Surrogate-model predictions for possibly hypothetical materials:

Crystal	Space group	System	Method	Remark	Result
C<sub>7</sub>H<sub>5</sub>ClO<sub>3</sub>	P2<sub>1</sub>/c	sulfur substituting for oxygen, under the most favorable growth conditions for the defect	ML-r2SCAN with HSE06 band edges	further charges may be stable	energy of defect formation with the Fermi level at the gap centre 0.44 eV
CaCN2	R-3m	-	ML-r²SCAN	-	formation enthalpy -1.03 eV/atom
Y3Zn2Ga4	Imm2	-	ML-PBEsol	-	predicted electronic band gap 0.00 eV
TaO<sub>5</sub>As	Cc	(010) slab	ML-r²SCAN	-	IP 8.28 eV
Al<sub>3</sub>Ni<sub>12</sub>Si	P4/mmm	(111) slab	ML-r²SCAN	-	electron work function 4.67 eV
B<sub>2</sub>Rh<sub>2</sub>Cl<sub>9</sub>F<sub>3</sub>	Pmma	-	ML-r2SCAN and HSE06	-	static k value 4.20
crystalline YZrN<sub>2</sub> in contact with Al<sub>2</sub>O<sub>3</sub>	-	-	ML-r²SCAN	a learned potential made the glass	W<sub>sep</sub> (unrelaxed) 1.92 J m⁻²
glassy BPO<sub>x</sub> (B:P = 92:8)	-	-	ML-r2SCAN with HSE06's shift	a learned potential made the glass; this method failed a lab check	predicted band gap energy by the Tauc method 7.94 eV
YPd<sub>3</sub>/β-Ga<sub>2</sub>O<sub>3</sub>(001) stack	-	-	ML-r²SCAN	-	interfacial energy -0.27 J m⁻²
single-layer MoSe<sub>2</sub>/NiSi<sub>2</sub>(110)	-	-	ML-r2SCAN+rVV10	-	W<sub>ad</sub> (unrelaxed) 0.37 J m⁻²
glassy Ga–Si–Sb–Se (11 at.% Ga, 12 at.% Si, 9 at.% Sb and 68 at.% Se)	-	-	ML-r2SCAN+D3	a learned potential made the glass	predicted bandgap energy with band tails omitted 1.67 eV
Fe(110) on a LiNbO<sub>3</sub>(11−20) substrate	-	-	ML-r2SCAN+rVV10 with HSE06 band edges	-	n-type Schottky barrier 0.94 eV
PtAl<sub>2</sub>/Si(001) stack, with interfacial Ba	-	-	ML-r2SCAN with HSE06 band edges	this method failed a lab check	n-type Schottky barrier 0.49 eV
AlAg<sub>2</sub>NaF<sub>6</sub>	R-3	(0001) slab	ML-r²SCAN	-	specific surface energy 0.48 J m⁻²
AuIr6Co6Sn6	P-3	-	ML-r²SCAN	-	formation enthalpy 0.00 eV/atom
Hf<sub>12</sub>Se<sub>3</sub>S	P3m1	(11-20) slab	ML-r²SCAN	-	specific surface energy 1.63 J m⁻²